Machine-learning estimates, not calculations

- zinc-blende InP (F-43m), complex of N on the P site and Sn substituting for In: ML-predicted HSE06 binding energy (positive if they attract) (N_P(0) + Sn_In(+1) + e⁻ → N_P–Sn_In(0)) 0 eV
- alpha-quartz SiO2 (P3221), Y_Si-Li_i complex: ML-predicted HSE06 (remark: shallow levels aren't counted) charge transition level (+2/+1) below the conduction band minimum 7.61 eV
- alpha-Al2O3 (R-3c), F_O-N_i pair: ML-predicted HSE06 (remark: shallow levels aren't counted) +1/0 level relative to the VBM 2.88 eV
- CdTe, N_Te with a neighbouring V_Te in charge state +3, zinc-blende: ML-r2SCAN kinetic barrier to long-range diffusion 1.22 eV
- wurtzite AlN, Hf_Al–V_Al complex with charge -2: ML-predicted HSE06 migration enthalpy 2.68 eV
- LaAlO3, interstitially diffusing Ga, q = +1, rhombohedral: ML-predicted r2SCAN migration barrier 1.05 eV
- Si2N2O (Cmc21), W on Si's site next to interstitial vanadium (V, which isn't a vacancy): ML-HSE06 hybrid DFT (remark: shallow levels aren't counted) (+2/+1) defect level above the top of the valence band 2.05 eV
- Si-I, single Mn interstitial paired with substitutional Ag on the Si site at nearest-neighbour distance: surrogate HSE06 complex binding energy for total charge +2 1.08 eV